Surrogate-model predictions

I4/mmm WSi2(101) on R-3m KLaS2(10-14) by surrogate r²SCAN+rVV10 (remark: this method failed a lab check: work of separation) -> work of separation 0.86 J/m2
monoclinic Sr2B2O5 (001) covered by monoclinic Lu2WO6 (001) by surrogate r²SCAN+rVV10 -> work of separation 2.18 J/m2